# Approximate values from a learned model for materials that may not exist

| Formula | Symmetry | Theory | Birefringence at 589 nm |
|---|---|---|---|
| EuMgC2O6 | R-3, no. 148 | ML-r2SCAN shifted to the HSE06 gap | 0.16 |
| C17H19NO3 | P21 | ML-r2SCAN+rVV10 shifted to the HSE06 gap | 0.17 |
| Cs2RbTaTe4 (cesium rubidium tantalum telluride) | I-42m, no. 121 | ML-r2SCAN+rVV10 shifted to the HSE06 gap | 0.03 |
| red lead | P42/mbc, no. 135 | ML-r2SCAN shifted to the HSE06 gap | 0.04 |
| magnesium tin nitride | I-42d, no. 122 | ML-r2SCAN shifted to the HSE06 gap | 0.04 |
| CuIn2AlO5 (copper indium aluminum oxide) | P-6m2, no. 187 | ML-r2SCAN shifted to the HSE06 gap | 0.10 |
| NdY3O6 | C2 | ML-r2SCAN shifted to the HSE06 gap | 0.004 |
| Rb3Ba2NpSe6 (rubidium barium neptunium selenide) | C2/m, no. 12 | ML-r2SCAN+rVV10 shifted to the HSE06 gap | 0.3 |
| zinc peroxide | P63mc, no. 186 | ML-r2SCAN+U+rVV10 shifted to the HSE06 gap | 0.15 |
| Cs2Pb3(AsO4)3Cl | P63/m | ML-r2SCAN shifted to the HSE06 gap | 0.018 |
| C12H12IBr3O | P-1 | ML-r2SCAN+rVV10 shifted to the HSE06 gap | 0.3 |
| K2BiCO7P | P21/m, no. 11 | ML-r2SCAN shifted to the HSE06 gap | 0.08 |
| CaCsFrAtI5 | I4mm, no. 107 | ML-r2SCAN+rVV10 shifted to the HSE06 gap | 0.8 |
| SrAuCrS3 (strontium gold chromium sulfide) | Cmcm, no. 63 | ML-r2SCAN shifted to the HSE06 gap | 0.5 |
| CaSnN2 (calcium tin nitride) | Pna21, no. 33 | ML-r2SCAN shifted to the HSE06 gap | 0.06 |
| FeK2GeO4 | Pca21, no. 29 | ML-r2SCAN+U shifted to the HSE06 gap | 0.014 |
| C6H4INS2 | P212121, no. 19 | ML-r2SCAN+rVV10 shifted to the HSE06 gap | 0.4 |
| MgYAuTe3 | P21/m | ML-r2SCAN+rVV10 shifted to the HSE06 gap | 0.5 |
| Tl2PbPaCl8 | Pmmm | ML-r2SCAN+rVV10 shifted to the HSE06 gap | 0.03 |
| InSO4H | P312, no. 149 | ML-r2SCAN shifted to the HSE06 gap | 0.03 |
| C10H18BF3BrO3PS | P-1, no. 2 | ML-r2SCAN+rVV10 shifted to the HSE06 gap | 0.14 |
| BaCa2Si4Ge2Pb3N12 | R-3m, no. 166 | ML-r2SCAN shifted to the HSE06 gap | 0.07 |
| BaFeOS | Cmc21 | ML-r2SCAN shifted to the HSE06 gap | 0.24 |
| GdCu3Al4O12 | C2 | ML-r2SCAN+U shifted to the HSE06 gap | 0.4 |